A fitted model's guesses for real and hypothetical materials (not first-principles results):

1. CoO<sub>8</sub>P<sub>2</sub>Ra in R-3: ML-r2SCAN+U and HSE06 highest polar LO phonon frequency 1114 cm⁻¹